At the ML-r2SCAN level, Ta in Ni at 500 K shows a ΔG_seg (bulk → GB) of -0.52 eV.